Estimates for ideal, clean interfaces

According to estimated r2SCAN+rVV10, P63/mmc AuSn(10-11) on I4/mcm TiSb2(101) has a work of separation (WoS) of 1.35 J/m2. At the estimated r2SCAN+rVV10 level, a TmAu(100) [Pm-3m]/molybdenum mononitride (10-10) [P63mc] stack shows a work of separation (WoS) of 3.43 J/m2. According to estimated r2SCAN+rVV10, Im-3m W(110) on Pm-3m TbZn(110) has a work of separation (WoS) of 3.64 J/m2. At the estimated r2SCAN+rVV10 level, a PdCoO2(01-15) [R-3m]/titanium monoselenide (10-10) [P63/mmc] stack shows a work of separation (WoS) of 1.62 J/m2. According to estimated r2SCAN+rVV10, a titanium disilicide (001) [Fddd]/zirconium disulfide (0001) [P-3m1] stack (remark: this method failed a lab check: work of separation) has a work of separation (WoS) of 0.8 J/m2. According to estimated r2SCAN+rVV10, Pm-3m TbHg(100) on Pm-3m PdCu3(111) has a work of separation (WoS) of 3.06 J/m2. At the estimated r2SCAN+rVV10 level, a nickel(111) [Fm-3m]/tellurium dioxide (100) [P41212] stack (remark: this method failed a lab check: work of separation) shows a work of separation (WoS) of 0.98 J/m2. At the estimated r2SCAN+rVV10 level, R-3m Ba2PCl(0001) on P21/c ZrO2(110) shows a work of separation (WoS) of 0.42 J/m2.